Estimates, from a fitted model

Exercise 4. Use the fact that the ML-estimated a lattice parameter of Li0.05Ag0.95GaSe2 (I-42d) is 5.834 Angstrom.

Exercise 4. Use the fact that the ML-estimated optical refractive index of Be3In2Si6O18 is 1.63.

Exercise 4. Use the fact that the ML-estimated thermal conductivity of cubic Cu3NbS3.85Se0.15 (P-43m, no. 215) is 4.20 W/(m K).

Exercise 4. Use the fact that the ML-estimated transverse sound speed of Mo0.2Al0.8 is 3.9 mm/μs.

Exercise 4. Use the fact that the ML-estimated thermal conductivity of Al2(TiN2)3 is 9.2 W/(m K).

Exercise 4. Use the fact that the ML-estimated T_m of TlTe2F13 is 392 K.

Exercise 4. Use the fact that the ML-estimated forbidden gap of Mn3Te2SO10 is 4.13 eV.

Exercise 4. Use the fact that the ML-estimated forbidden gap of Cu2.02Ag0.03Mn0.98Sn0.99Se4 is 1.23 eV.

Exercise 4. Use the fact that the ML-estimated linear expansion coefficient of La2.85Eu0.15Ni2O6.95 is 10.2 ×10⁻⁶ K⁻¹.

Exercise 4. Use the fact that the ML-estimated dielectric constant ε_∞ of KBaN is 4.78.

Exercise 4. Use the fact that the ML-estimated energy of formation of tetragonal SiPd8 (I4/mmm, no. 139) is -0.25 eV/at..

Exercise 4. Use the fact that the ML-estimated Debye characteristic temperature of TmMoSi4 is 452 K.

Exercise 4. Use the fact that the ML-estimated Debye characteristic temperature of CaCo0.9765Cd0.1085Ni0.785As2 is 264 K.

Exercise 4. Use the fact that the ML-estimated incompressibility of Ba3B is 15.9 GPa.

Exercise 4. Use the fact that the ML-estimated electrical resistivity of Lu0.2Yb0.8 is 57 μΩ cm.

Exercise 4. Use the fact that the ML-estimated energy of formation of Ni2MnBi is -0.12 eV/at..